Within ML-r²SCAN with HSE06 band edges, SiGe(001) covered by NbCr2 (remark: this method failed a lab check) is found to have an electron barrier of 0.6 eV.